Estimates for ideal, clean interfaces

Calculations on a Ta3Al2C(110)/diplatinum silicide (100) junction with ML-r2SCAN+rVV10 yield a work of separation W_sep of 4.04 J m-2. Calculations on a tungsten carbide (10-10)/xenon difluoride (101) junction with ML-r2SCAN+rVV10 (remark: this method failed a lab check: work of separation) yield a work of separation W_sep of 0.51 J m-2. With ML-r2SCAN+rVV10, we obtain for Im-3m W(100) on Pm-3m HoRh(100) a work of separation W_sep of 5 J m-2. With ML-r2SCAN+rVV10, we obtain for a Ru5Si3(110)/triiron aluminide (110) junction a work of separation W_sep of 4.86 J m-2. With ML-r2SCAN+rVV10, we obtain for a manganese telluride (0001)/magnesium antimonide (0001) junction a work of separation W_sep of 0.52 J m-2. With ML-r2SCAN+rVV10, we obtain for Pm-3m CoGa(110) on P-42m AgIn5Se8(001) (remark: this method failed a lab check: work of separation) a work of separation W_sep of 0.75 J m-2. With ML-r2SCAN+rVV10, we obtain for scandium(0001) in contact with calcium titanate (001) (remark: this method failed a lab check: a work of adhesion's change between two substrates) a work of separation W_sep of 2.63 J m-2. Calculations on a PtGeSe(010)/tin monoxide (001) junction with ML-r2SCAN+rVV10 yield a work of separation W_sep of 0.32 J m-2. Calculations on a tantalum nitride (11-20) [P-6m2]/Hf2Te(001) junction with ML-r2SCAN+rVV10 yield a work of separation W_sep of 2.22 J m-2. Calculations on Pm-3n Nb3Sn(100) on P-43m Cu3VS4(100) with ML-r2SCAN+rVV10 (remark: this method failed a lab check: work of separation) yield a work of separation W_sep of 2.16 J m-2. Calculations on an AuZn(110)/indium monoselenide (0001) [P-6m2] junction with ML-r2SCAN+rVV10 (remark: this method failed a lab check: work of separation) yield a work of separation W_sep of 0.41 J m-2. With ML-r2SCAN+rVV10, we obtain for a PaIr3(110)/ScAlN2(110) [wurtzite (10-10)] junction (remark: this method failed a lab check: work of separation) a work of separation W_sep of 3.06 J m-2. With ML-r2SCAN+rVV10, we obtain for Fdd2 Y3Ge5(001) on R-3m RbDyO2(0001) (remark: this method failed a lab check: work of separation) a work of separation W_sep of 0.35 J m-2. Calculations on a beryllium fluoride (10-11)/Na2HgO2(110) junction with ML-r2SCAN+rVV10 yield a work of separation W_sep of 1.31 J m-2. Calculations on a Ba2ZnAs2(010)/barium hydride iodide (001) junction with ML-r2SCAN+rVV10 yield a work of separation W_sep of 0.32 J m-2. Calculations on a dinickel silicide (100)/YAg(110) junction with ML-r2SCAN+rVV10 yield a work of separation W_sep of 3.35 J m-2. With ML-r2SCAN+rVV10, we obtain for a lead sulfide (100)/titanium cobalt antimonide (100) junction a work of separation W_sep of 1.81 J m-2. With ML-r2SCAN+rVV10, we obtain for an aluminum(100)/rubidium iodide (110) junction (remark: this method failed a lab check: work of separation) a work of separation W_sep of 0.26 J m-2. Calculations on a LuPd(100)/NaHoS2(10-14) junction with ML-r2SCAN+rVV10 (remark: this method failed a lab check: work of separation) yield a work of separation W_sep of 1.49 J m-2. Calculations on an AlTi4N3(0001)/MgBe2N2(0001) junction with ML-r2SCAN+rVV10 (remark: this method failed a lab check: work of separation) yield a work of separation W_sep of 3.61 J m-2. Calculations on a magnesium fluoride (110)/trigonal lanthanum oxide (0001) junction with ML-r2SCAN+rVV10 yield a work of separation W_sep of 1.14 J m-2. With ML-r2SCAN+rVV10, we obtain for a ferroelectric orthorhombic hafnium oxide (110)/cesium hexachloroplumbate(IV) (100) junction a work of separation W_sep of 0.4 J m-2. Calculations on CuPd(110) on LiYF4(112) (scheelite structure) with ML-r2SCAN+rVV10 (remark: this method failed a lab check: a work of adhesion's change between two substrates) yield a work of separation W_sep of 0.5 J m-2. Calculations on a monoclinic molybdenum dioxide (010)/indium bismuthide (102) junction with ML-r2SCAN+rVV10 yield a work of separation W_sep of 0.59 J m-2. Calculations on lead(001) in contact with tungsten disilicide (101) with ML-r2SCAN+rVV10 (remark: this method has passed no lab check, and failed one on pairs that react) yield a work of separation W_sep of 1.4 J m-2. With ML-r2SCAN+rVV10, we obtain for R-3m MoB2(10-14) on R-3m Sb(0001) a work of separation W_sep of 1.21 J m-2. With ML-r2SCAN+rVV10, we obtain for a scandium antimonide (100)/aluminum antimonide (110) junction (remark: this method failed a lab check: work of separation) a work of separation W_sep of 0.83 J m-2. With ML-r2SCAN+rVV10, we obtain for a lithium orthoniobate (110)/silver indium selenide (110) junction a work of separation W_sep of 0.63 J m-2. With ML-r2SCAN+rVV10, we obtain for P-3c1 Mg4Ta2O9(0001) on P63/mmc WSe2(0001) a work of separation W_sep of 0.46 J m-2. Calculations on a Ru5Si3(010)/gadolinium scandate (100) junction with ML-r2SCAN+rVV10 (remark: this method failed a lab check: work of separation) yield a work of separation W_sep of 2.25 J m-2. Calculations on P6222 TaGe2(10-10) on Pnma BaBr2(101) with ML-r2SCAN+rVV10 (remark: this method failed a lab check: work of separation) yield a work of separation W_sep of 0.93 J m-2. Calculations on a LaGa2(10-11)/strontium titanate (100) junction with ML-r2SCAN+rVV10 (remark: this method failed a lab check: work of separation) yield a work of separation W_sep of 1.52 J m-2.